Surrogate-model predictions

Calculations on Sb migration by the interstitial mechanism in YF3 [Pnma] (orthorhombic, charge +3) with ML-predicted r2SCAN yield a migration enthalpy of 1.73 eV.

Calculations on the I_O-V_O pair, q = +1 in zircon, ZrSiO4 with surrogate r2SCAN yield a kinetic barrier to long-range diffusion of 4.2 eV.

With ML-predicted HSE06, we obtain for interstitial Cu diffusion in SiC [F-43m] (3C, charge +2) a long-range migration barrier of 1.93 eV.

With ML-r2SCAN, we obtain for diffusing Ta interstitials in charge state +1 in ZnS [F-43m] (zinc-blende) a migration barrier of 1.18 eV.

Calculations on the +1 state of Cl_O–V_O pair in BeO [P63mc] (wurtzite) with estimated HSE06 yield an energy barrier for diffusion (excluding formation) of 5.19 eV.

Calculations on vacancy-assisted diffusion of substitutional vanadium on Si sites in Si [Fd-3m, No. 227] (diamond-cubic, 1- charge state) with ML-predicted HSE06 yield a migration barrier of 1.86 eV.

With ML-r2SCAN, we obtain for P interstitial carrying total charge 0 in GaAs [F-43m] (zinc-blende) an energy barrier for diffusion (excluding formation) of 0.72 eV.

Calculations on interstitial Au diffusion in GaP [F-43m] (zinc-blende, charge +1) with ML-r2SCAN yield a long-range migration barrier of 0.55 eV.

With ML-predicted HSE06, we obtain for Mn_Ge–V_Ge pair in charge state +1 in germanium a migration barrier of 1.17 eV.

Calculations on interstitial Ge atoms with charge +4 in α-quartz SiO2 with ML-predicted r2SCAN yield a migration barrier of 0.69 eV.

With ML-estimated r2SCAN, we obtain for diffusing Ni interstitials with charge +1 in fluorite CaF2 an activation energy for migration of 1.65 eV.

With ML-predicted HSE06 hybrid DFT, we obtain for vanadium migration by the interstitial mechanism in Cu2O [Pn-3m] (cuprite, charge +3) a migration barrier of 0.74 eV.

With ML-r2SCAN, we obtain for Ti_int in the +2 charge state in litharge-type SnO a migration barrier of 1.04 eV.

With surrogate HSE06, we obtain for Co_i in the +2 charge state in HfSiO4 (zircon-type) a migration barrier of 0.58 eV.

Calculations on Ti migration by the vacancy mechanism in ZnTe [F-43m] (zinc-blende, on Zn's site, paired with a vacancy of Zn, charge -2) with ML-estimated HSE06 yield a kinetic barrier to long-range diffusion of 1.49 eV.

With ML-estimated r2SCAN, we obtain for Ni interstitial [+1] in α-Al2O3 a migration barrier of 2.07 eV.

With surrogate r2SCAN, we obtain for Nb migration by the interstitial mechanism in Ga2O3 [C2/m] (β-phase, charge +2) a migration barrier of 1.16 eV.

With surrogate r2SCAN, we obtain for Se migration by the vacancy mechanism in TiO2 [P42/mnm] (rutile, on O's site, paired with a vacancy of O, charge 0) a long-range migration barrier of 2.53 eV.

With surrogate r2SCAN, we obtain for Ca migration by the vacancy mechanism in BAs [F-43m] (zinc-blende, on B's site, paired with a vacancy of B, charge +2) a diffusion barrier of 3.38 eV.

With ML-predicted HSE06, we obtain for diffusing Co interstitials carrying total charge 0 in Sc2O3 [Ia-3] (bixbyite) an energy barrier for diffusion (excluding formation) of 0.75 eV.

Calculations on B interstitial in charge state +3 in Y2O3 (bixbyite) with estimated r2SCAN yield a diffusion barrier of 2 eV.

With ML-predicted r2SCAN, we obtain for the Ag_Al-V_Al pair [-5] in AlN (wurtzite) a long-range migration barrier of 2.32 eV.

With ML-estimated r2SCAN, we obtain for interstitial Co atoms with charge 0 in rutile SnO2 a migration energy of 0.24 eV.

With estimated HSE06, we obtain for interstitial Sn in the 0 charge state in rock-salt MgO a migration barrier of 0.67 eV.